Estimated by a model fitted to DFT

According to surrogate r²SCAN+rVV10, tetragonal Ta4N5(001) grown on cubic Ti3InN(100) has a separation work of 4.06 J/m2. At the surrogate r²SCAN+rVV10 level, cubic palladium diarsenide (110) grown on cubic iron(II,III) oxide (100) shows a separation work of 1.22 J/m2. According to surrogate r²SCAN+rVV10, orthorhombic zirconia(110) grown on tetragonal lead titanate (100) has a separation work of 1.91 J/m2. At the surrogate r²SCAN+rVV10 level, orthorhombic lanthanum ferrite (100) grown on orthorhombic strontium stannate (101) shows a separation work of 1.73 J/m2. At the surrogate r²SCAN+rVV10 level, Cmcm Nb2B3(111) on I-42m V3S(110) shows a separation work of 3.92 J/m2. At the surrogate r²SCAN+rVV10 level, P6/mmm VB2(10-11) on R-3m MoB2(10-14) shows a separation work of 3.6 J/m2. According to surrogate r²SCAN+rVV10, cubic sodium iodide (110) grown on orthorhombic zinc chloride (010) has a separation work of 0.46 J/m2. According to surrogate r²SCAN+rVV10, cubic BaNbO3(110) grown on cubic sodium fluoride (100) (remark: this method failed a lab check: work of separation) has a separation work of 0.56 J/m2.